Estimates for ideal, clean interfaces

ML-predicted r2SCAN+rVV10 run on P63/mmc Mg(0001) on Ccce AuSn4(010) finished: work of interfacial separation = 1.14 J/m²
ML-predicted r2SCAN+rVV10 run on titanium dioxide (101) [I4_1/amd]/lead(II) oxide (100) junction finished: work of interfacial separation = 0.39 J/m²
ML-predicted r2SCAN+rVV10 run on YAg(110)/YRh2(100) junction finished: work of interfacial separation = 3.2 J/m²
ML-predicted r2SCAN+rVV10 run on Cmcm ZrGe2(001) on P42/mnm MgF2(100) (remark: this method failed a lab check: work of separation) finished: work of interfacial separation = 0.5 J/m²
ML-predicted r2SCAN+rVV10 run on R-3c Zr3O(11-23) on Pmmn CuTe(001) finished: work of interfacial separation = 1.9 J/m²
ML-predicted r2SCAN+rVV10 run on Im-3m Li(100) on Fm-3m KI(100) (remark: this method failed a lab check: work of separation) finished: work of interfacial separation = 0.25 J/m²
ML-predicted r2SCAN+rVV10 run on hafnium(10-10)/terbium monotelluride (100) junction finished: work of interfacial separation = 1.78 J/m²
ML-predicted r2SCAN+rVV10 run on monoclinic hafnium oxide (11-1)/bismuth phosphate (10-10) junction finished: work of interfacial separation = 1.5 J/m²
ML-predicted r2SCAN+rVV10 run on LaMg2(111)/dimolybdenum carbide (101) junction finished: work of interfacial separation = 3.13 J/m²
ML-predicted r2SCAN+rVV10 run on cobalt monosilicide (110) with an iridium(001) overlayer (remark: this method has passed no lab check, and failed one on pairs that react) finished: work of separation (WoS) = 4.52 J/m²
ML-predicted r2SCAN+rVV10 run on niobium monoboride (010)/iron platinum (001) junction finished: work of interfacial separation = 4.4 J/m²
ML-predicted r2SCAN+rVV10 run on tantalum(110)/tungsten monoboride (001) junction finished: work of interfacial separation = 5.58 J/m²